## a-SiO2/(B,Pm)Ox/a-HfO2 (B:Pm = 50:50 in the interlayer)
ML-r²SCAN results
remark: a learned potential made the glass; this method failed a lab check; the HfO2 is largely crystalline
Vt shift: -0.371 V

## amorphous SiO2/HfO2 with an oxide layer of 75% Ac and 25% Be
ML-r²SCAN results
remark: a learned potential made the glass; this method failed a lab check; the HfO2 is largely crystalline
Vt shift: -0.493 V

## a-SiO2/(Sc,Pb)Ox/a-HfO2 (Sc:Pb = 75:25 in the interlayer)
ML-r²SCAN results
remark: a learned potential made the glass; this method failed a lab check; the HfO2 is largely crystalline
Vt shift: -0.342 V

## a-SiO2/(W,Pr)Ox/a-HfO2 (W:Pr = 75:25 in the interlayer)
ML-r²SCAN results
remark: a learned potential made the glass; this method failed a lab check; the HfO2 is largely crystalline
Vt shift: -0.310 V

## a-SiO2/(Sc,Lu)Ox/a-HfO2 (Sc:Lu = 75:25 in the interlayer)
ML-r²SCAN results
remark: a learned potential made the glass; this method failed a lab check; the HfO2 is largely crystalline
Vt shift: -0.145 V

## a-SiO2/(C,Y)Ox/a-HfO2 (C:Y = 50:50 in the interlayer)
ML-r²SCAN results
remark: a learned potential made the glass; this method failed a lab check; the HfO2 is largely crystalline
Vt shift: -0.421 V

## amorphous SiO2/HfO2 with an oxide layer of 75% Rb and 25% V
ML-r²SCAN results
remark: a learned potential made the glass; this method failed a lab check; the HfO2 is largely crystalline
Vt shift: -1.610 V

## amorphous SiO2/HfO2 interface with 3.6×10¹⁴ germanium atoms per cm² added as an oxide layer
ML-r²SCAN results
remark: a learned potential made the glass; this method failed a lab check; the HfO2 is largely crystalline
Vt shift: -0.060 V

## a-SiO2/(La,Sr)Ox/a-HfO2 (La:Sr = 50:50 in the interlayer)
ML-r²SCAN results
remark: a learned potential made the glass; this method failed a lab check; the HfO2 is largely crystalline
Vt shift: -0.957 V

## a-SiO2/(W,Pb)Ox/a-HfO2 (W:Pb = 75:25 in the interlayer)
ML-r²SCAN results
remark: a learned potential made the glass; this method failed a lab check; the HfO2 is largely crystalline
Vt shift: -0.447 V

## a-SiO2/(Ra,Th)Ox/a-HfO2 (Ra:Th = 50:50 in the interlayer)
ML-r²SCAN results
remark: a learned potential made the glass; this method failed a lab check; the HfO2 is largely crystalline
Vt shift: -0.789 V

## a-SiO2/(Ge,Nb)Ox/a-HfO2 (Ge:Nb = 75:25 in the interlayer)
ML-r²SCAN results
remark: a learned potential made the glass; this method failed a lab check; the HfO2 is largely crystalline
Vt shift: -0.105 V

## a-SiO2/(Li,Mg)Ox/a-HfO2 (Li:Mg = 50:50 in the interlayer)
ML-r²SCAN results
remark: a learned potential made the glass; this method failed a lab check; the HfO2 is largely crystalline
Vt shift: -0.658 V

## a-SiO2/(W,Cs)Ox/a-HfO2 (W:Cs = 75:25 in the interlayer)
ML-r²SCAN results
remark: a learned potential made the glass; this method failed a lab check; the HfO2 is largely crystalline
Vt shift: -0.861 V

## amorphous SiO2/HfO2 with an oxide layer of 75% Li and 25% Cs
ML-r²SCAN results
remark: a learned potential made the glass; this method failed a lab check; the HfO2 is largely crystalline
Vt shift: -1.398 V

## amorphous SiO2/HfO2 with an oxide layer of 75% Rb and 25% Al
ML-r²SCAN results
remark: a learned potential made the glass; this method failed a lab check; the HfO2 is largely crystalline
Vt shift: -1.631 V